None of the values below was calculated or measured; each is a machine-learned estimate of what the named method would yield. Some random noise has been added.

The ML-predicted HSE06 result for the E$_{b}$ (positive if bound) for neutral defects of a Pt interstitial neighboring a S interstitial (Pt$_{i}$–S$_{i}$) in diamond-cubic Ge is 0.9 eV.
We consider Cr on Ge's site next to interstitial N in diamond-cubic Ge (Fd-3m), for which the ML-predicted HSE06 binding energy (positive if they attract) (between neutral defects) is 2.5 eV.
For the Ti-Mg pair (Ti_i–Mg_Si) in silicon-I, we find the ML-predicted HSE06 pairing energy (> 0 is attractive) for neutral defects to be 2.24 eV.
In ML-predicted HSE06, the binding energy (positive if they attract) (between neutral defects) associated with the complex formed by the Sc interstitial and Mn on the Si site (Scᵢ–Mn_Si) in zinc-blende GeSi (ordered alloy) is about 2.1 eV.
The ML-predicted HSE06 value of the pairing energy (neutral pair from neutral constituents, isolated defects minus complex) for Cr on Si's site next to Cr on Si's site in zinc-blende SiGe (F-43m, an ordered alloy) is about 0.43 eV.
The interstitial binding energy (relative to the existing neutral cluster and a distant neutral interstitial, positive if bound) obtained with ML-predicted HSE06 for platinum at an interstitial site bound to a complex of one vacancy and two Bi on adjoining lattice sites in diamond cubic elemental silicon (No. 227) is 2.43 eV.
Checked the ML-predicted HSE06 cumulative binding energy for the dopant-decorated vacancy Te2SeV in diamond cubic Si (Fd-3m) (remark: all defects neutral) and got 8.19 eV.
Next is a monovacancy with four Al substituted in its first shell in diamond cubic silicon with interstitial lithium attached, where ML-predicted HSE06 puts the interstitial trapping energy (energy before capture minus energy after, neutral charge states throughout) at 1.0 eV.
